Estimates, from a fitted model

fwiw the ML-estimated heat conductivity of Cd0.69Ba0.31F2 is 2.04 W/(m K)